1. hexagonal Al2Zn2S5(11-20) slab (No. 193): ML-r2SCAN surface formation energy 0.36 J m-2
2. orthorhombic chloroaniline(102) slab (No. 62): ML-r2SCAN+rVV10 surface formation energy 0.12 J m-2
3. HfPd2Ag2 (Cmcm), (010) surface: ML-r2SCAN surface formation energy 1.14 J m-2
4. cubic NbTiLaRbO6(100) slab (No. 216): ML-r2SCAN surface formation energy 1.00 J m-2
5. cubic SnPtS(100) slab (No. 198): ML-r2SCAN surface formation energy 0.95 J m-2
6. monoclinic RuCuO2(101) slab (No. 11): ML-PBEsol surface formation energy 1.18 J m-2
7. trigonal Au6Pt5Zn11Ti(0001) slab (No. 164): ML-r2SCAN surface formation energy 0.78 J m-2
8. monoclinic Bi2SrBaO4F2(111) slab (No. 11): ML-r2SCAN surface formation energy 0.35 J m-2
9. orthorhombic GaPd2As(100) slab (No. 31): ML-r2SCAN surface formation energy 1.07 J m-2
10. monoclinic Ru3Ge7(510) slab (No. 12): ML-r2SCAN+rVV10 surface formation energy 1.42 J m-2
11. orthorhombic Cu6SrO4(001) slab (No. 50): ML-r2SCAN surface formation energy 0.68 J m-2
12. monoclinic manganese pyrophosphate(010) slab (No. 12): ML-r2SCAN+U surface formation energy 0.84 J m-2
13. MgGa4Te7 (P1), (1-10) surface: ML-r2SCAN surface formation energy 0.35 J m-2
14. Sn4Hf5O18 (C2/c), (103) surface: ML-r2SCAN surface formation energy 1.48 J m-2
15. orthorhombic AlGaCdAs2S(010) slab (No. 31): ML-r2SCAN surface formation energy 0.45 J m-2
16. tetragonal Y2Ba29O32(001) slab (No. 139): ML-r2SCAN surface formation energy 0.38 J m-2
17. SrC (C2/m), (31-2) surface: ML-r2SCAN surface formation energy 0.41 J m-2
18. hexagonal Pd3Y7(11-20) slab (No. 186): ML-r2SCAN surface formation energy 1.08 J m-2
19. Zn2Sn2As3P (C2), (101) surface: ML-r2SCAN+rVV10 surface formation energy 0.87 J m-2
20. tetragonal NbZr4C5(101) slab (No. 139): ML-r2SCAN surface formation energy 3.22 J m-2
21. orthorhombic Sn2ThO6(102) slab (No. 29): ML-r2SCAN surface formation energy 1.39 J m-2
22. trigonal RbAs3O8(11-20) slab (No. 147): ML-r2SCAN surface formation energy 0.58 J m-2
23. monoclinic MoCs8Sb14O4(11-2) slab (No. 5): ML-r2SCAN+rVV10 surface formation energy 0.20 J m-2
24. tetragonal AlPd6Ge(001) slab (No. 123): ML-r2SCAN surface formation energy 1.50 J m-2